{"formula": "CaCdO3", "sg": "#223", "case": "V_Cd[0] defect, Cd-rich limit", "xc": "ML-r2SCAN", "defect formation energy [eV]": 3.16}
{"formula": "Pt3AuSn6", "sg": "#21", "case": "V_Pt[0] defect, Pt-rich limit", "xc": "ML-r2SCAN", "defect formation energy [eV]": 1.78}
{"formula": "Ca2NiMnO6", "sg": "#149", "case": "V_O[0] defect, O-rich limit", "xc": "ML-r2SCAN", "defect formation energy [eV]": 2.38}
{"formula": "ZnGa2SiO6", "sg": "#137", "case": "V_Ga[0] defect, Ga-rich limit", "xc": "ML-r2SCAN", "defect formation energy [eV]": 9.45}
{"formula": "Lu7YO12", "sg": "#24", "case": "V_Y[0] defect, Y-rich limit", "xc": "ML-r2SCAN", "defect formation energy [eV]": 14.09}
{"formula": "La20Si5Sn2Sb3N5", "sg": "#63", "case": "V_N[0] defect, N-rich limit", "xc": "ML-r2SCAN", "defect formation energy [eV]": 3.29}
{"formula": "Zr36SiO36", "sg": "#8", "case": "V_O[0] defect, O-rich limit", "xc": "ML-r2SCAN", "defect formation energy [eV]": 4.68}
{"formula": "Fr2LiAlAs2", "sg": "#72", "case": "V_Al[0] defect, Al-rich limit", "xc": "ML-r²SCAN+rVV10", "defect formation energy [eV]": 3.58}
{"formula": "MoRh", "sg": "#65", "case": "V_Rh[0] defect, Rh-rich limit", "xc": "ML-r2SCAN", "defect formation energy [eV]": 3.12}
{"formula": "Sr5Co2Al3", "sg": "#63", "case": "V_Co[0] defect, Co-rich limit", "xc": "ML-r2SCAN", "defect formation energy [eV]": 0.38}
{"formula": "Sc4InCuPd4", "sg": "P4/mbm", "case": "neutral Pd vacancy, Pd-rich", "xc": "ML-r2SCAN", "defect formation energy [eV]": 1.78}
{"formula": "YPd3Al2", "sg": "#194", "case": "V_Y[0] defect, Y-rich limit", "xc": "ML-r2SCAN", "defect formation energy [eV]": 3.52}